These calculated values have been blurred a little, so none is exact

At the approximate HSE06 level, a nearest-neighbor pair of Ti on the Ga site and substitutional Ge on the Ga sublattice in beta-Ga2O3 in C2/m shows a transition level above valence band (+2/+1) of 3.18 eV.

According to approximate HSE06, the nearest-neighbour pair of a single Sr atom replacing Zr and N occupying one O site in monoclinic ZrO2 (remark: N_O–Sr_Zr(0) has rearranged away from the named sites; the host may rearrange around N_O–Sr_Zr(0)) has a (+2/0) level measured from the valence band maximum of 1.72 eV.

According to approximate HSE06, the 1NN complex of Hf substituting for Al with Hf on the Al sublattice in wurtzite AlN has a E(0/-1) − E_VBM of 5.36 eV.

According to approximate HSE06, Sn substituting for In and a vacant Zn site on neighbouring sites in crystalline InGaZnO4, with Ga and Zn ordered in rows (remark: the host may rearrange around Sn_In–v_Zn(+1); Sn_In–v_Zn can rearrange into a lower defect; the host may rearrange around v_Zn(0)) has a defect-pair binding energy for Sn_In(+1) + v_Zn(0) → Sn_In–v_Zn(+1) of 0.08 eV.

According to approximate HSE06, Au_i(+1) in ZrSiO4 (zircon-type) has a diffusion barrier (along [0 0 1]) of 0.39 eV.

At the approximate HSE06 level, a nearest-neighbor pair of a V_Ge vacancy and Si substituting for Ge in germanium (remark: Si_Ge–v_Ge(-4) is lower with its parts further apart; at or just beyond a band edge in HSE06) shows a transition level above valence band (-3/-4) of 0.99 eV.

At the approximate HSE06 level, the nearest-neighbour pair of interstitial F and F at an interstitial site in 4H-SiC (remark: the host may rearrange around F_i–F_i(+2)) shows a transition level below conduction band (+2/0) of 2.1 eV.

At the approximate HSE06 level, the Be_C substitutional defect as a nearest neighbour of the C vacancy in diamond (remark: Be_C–v_C(-3) may not be converged) shows a binding energy (positive if they attract) (Be_C(-2) + v_C(-1) → Be_C–v_C(-3)) of 1.44 eV.

According to approximate HSE06, Sr on Hf's site next to Ta on Hf's site in polar orthorhombic HfO2 (remark: some electrons of Sr_Hf–Ta_Hf(-6) may be the host's own; Sr_Hf–Ta_Hf(-6) may not be converged; Sr_Hf–Ta_Hf(-7) may not be converged; some electrons of Sr_Hf–Ta_Hf(-7) may be the host's own) has a -6/-7 charge-state transition energy above the VBM of 6.19 eV.

At the approximate HSE06 level, an aluminum atom occupying a gallium site paired with a nitrogen atom at an interstitial site in wurtzite GaN shows a pair binding energy at total charge +3 of 0.24 eV.

According to approximate HSE06, C at a site normally held by N directly beside B at a site normally held by Si in sinoite (Si2N2O) (remark: B_Si–C_N can rearrange into a lower defect) has a position of the 0/-1 level above the VBM of 1.25 eV.

According to approximate HSE06, the nearest-neighbour pair of the Ga-on-Sn substitution and Y at a site normally held by Sn in tetragonal SnO has a binding energy (Fermi level at the conduction band's bottom) of 0.3 eV.

According to approximate HSE06, substitutional P on the S site adjacent to Ti on the Mo sublattice in molybdenite (MoS2) in P63/mmc (remark: P_S–Ti_Mo(-3) may not be converged) has a ε(-2/-3) above the valence band maximum of 1.53 eV.

According to approximate HSE06, the nearest-neighbour configuration of one N atom in place of a host O atom and Zn substituting for Cu in cuprite Cu2O has a complex binding energy with E_F at the conduction band's bottom of 0.72 eV.

According to approximate r2SCAN, O-site F with an adjacent O vacancy in charge state +3 in LaAlO3 in R-3c (rhombohedral) (remark: The guest and the vacancy have formal charges of one sign, so they may repel, and be kept together only by the definition) has a migration energy (in all three dimensions) of 0.92 eV.

At the approximate HSE06 level, substitutional Si on the Hf sublattice beside a N atom occupying an O site in HfSiO4 in I41/amd (remark: N_O–Si_Hf(+5) may not be converged; N_O–Si_Hf(+4) may not be converged) shows a location of ε(+5/+4) above the valence band edge of 0.92 eV.